At the ML-r2SCAN level, cubic Cr2Ir intermetallic [Fd-3m] shows a free-carrier plasma frequency of 4.5 eV.
According to ML-HSE06, Mn3SnO8 [R-3m] has a predicted energy gap of 3.4 eV.
At the ML-r2SCAN+rVV10 level, ScAlO3(100) (Pnma) on YNi2(100) (Fd-3m) (remark: this method failed a lab check) shows an interface separation energy of 2.2 J/m^2.
At the ML-r2SCAN+rVV10 level, a (010)-oriented surface of orthorhombic LiYAu4 intermetallic [Cccm] shows an E_vac − EF of 4.3 eV.
According to an ML model of a dielectric-dependent hybrid + spin-orbit coupling, NaTaO3/KNb0.25Sb0.75O3 on SrHf0.25Ti0.75O3(001) (remark: this method failed a lab check) has a CBO (KNb0.25Sb0.75O3 relative to NaTaO3) of -1.3 eV.
According to an ML model of a dielectric-dependent hybrid + spin-orbit coupling, LaAl0.75Sc0.25O3/SrZr0.75Hf0.25O3, strained to YInO3 (001) (remark: this method failed a lab check) has a CBO (SrZr0.75Hf0.25O3 relative to LaAl0.75Sc0.25O3) of -0.4 eV.
According to ML-r2SCAN+rVV10 with HSE06 band edges, the Rh(100) (Fm-3m)/SiC(110) (F-43m) interface (remark: this method failed a lab check) has an Ec − EF at the interface of 0.8 eV.
According to ML-r2SCAN, cubic VCrMnIr intermetallic [F-43m] has a free-carrier plasma frequency of 3.2 eV.
At the ML-r2SCAN level, TiRu3Ga2 [P4/mmm] shows a bulk resistivity at room temperature of 14 uOhm cm.
At the ML-r2SCAN level, rhombohedral Ba16C3W12IrO48 [R3m] shows a heat of formation of -2.7 eV atom⁻¹.
According to ML-r2SCAN+rVV10, triclinic iridium protactinium zirconium fluoride (IrPa7Zr16F48) [P1] has a heat of formation of -3.5 eV atom⁻¹.
At the ML-r2SCAN level, Ir3La in contact with Al2O3 (remark: a learned potential made the glass) shows an unrelaxed work of separation of 2.0 J/m^2.
According to ML-r2SCAN, trigonal Ra3Sr4AcCoHf7O24 [P3] has a G-modulus of 94 GPa.
At the ML-DD-RSH-CAM with spin-orbit coupling level, trigonal Sb2SiSe5 [P-3m1] shows a predicted energy gap of 0.3 eV.
According to ML-r2SCAN with HSE06's shift, W0.5Hf0.5OxNy glass (N/(N+O) = 0.32) (remark: a learned potential made the glass; this method failed a lab check) has a predicted Tauc gap energy ET of 3.2 eV.
At the ML-HSE06 + spin-orbit coupling level, In0.375Al0.625P/ZnS0.125Se0.875, strained to In0.375Ga0.625As (001) (remark: this method failed a lab check) shows a VBO (In0.375Al0.625P relative to ZnS0.125Se0.875) of 0.2 eV.